Formula; Space group; Method; Predicted band gap [eV]
orthorhombic Mn2Sn3Se3S4; Imm2, orthorhombic; ML-HSE06 hybrid DFT; 0.00
cubic Pb2Ge3O6(WO3)2; P2_13, cubic; ML-HSE06 hybrid DFT; 3.86
triclinic In2Ge5S13; P-1, triclinic; ML-G0W0 with spin-orbit coupling; 3.25
tetragonal VFe3Pt12; P4/mmm, tetragonal; ML-HSE06 hybrid DFT; 0.00
trigonal Na2Ga2SiS6; P-3m1, trigonal; ML-HSE06 hybrid DFT; 2.16
hexagonal Ba3ScTe5; P6_3/mcm, hexagonal; ML-HSE06 hybrid DFT; 0.00
triclinic CaMnO(SeO3); P-1, triclinic; ML-HSE06 hybrid DFT; 3.40
monoclinic FrBiO2; C2/c, monoclinic; ML-HSE06+D3; 3.36
rhombohedral Zn4BeO5; R3m, rhombohedral; ML-HSE06+D3; 2.98
Zr24IrO47; P1; ML-HSE06 hybrid DFT; 2.04
rhombohedral Ba2AsH; R-3m, rhombohedral; ML-HSE06 hybrid DFT; 1.68
rhombohedral Bi7RuI12; R-3, rhombohedral; ML-HSE06 hybrid DFT; 1.01